Surrogate-model predictions

Pm-3m FeNi3(100) on Pnma SrNbO3(010) by surrogate r²SCAN+rVV10 => work of separation 3 J/m²
KNdTe2 (10-11) [R-3m] on a Sc2Te3 (001) [Fddd] substrate by surrogate r²SCAN+rVV10 => work of separation 0.4 J/m²
Pd3Te2 (110) [Cmcm] on an YF3 (101) [Pnma] substrate by surrogate r²SCAN+rVV10 (remark: this method failed a lab check: work of separation) => work of separation 0.5 J/m²
Li (110) coating on ScPO4 (100) by surrogate r²SCAN+rVV10 (remark: this method failed a lab check: a work of adhesion's change between two substrates) => work of separation 1.1 J/m²
Nb3Pt (111) [Pm-3n] on a Sr (10-10) [P6_3/mmc] substrate by surrogate r²SCAN+rVV10 => work of separation 2.3 J/m²
Mo5Si3 (100) [I4/mcm] on a PdGa (100) [P2_13] substrate by surrogate r²SCAN+rVV10 => work of separation 3.5 J/m²
BeTe (110) [F-43m] on a RbSmS2 (0001) [R-3m] substrate by surrogate r²SCAN+rVV10 => work of separation 0.2 J/m²
Pca21 HfO2(110) on Fm-3m SrF2(110) by surrogate r²SCAN+rVV10 => work of separation 1.4 J/m²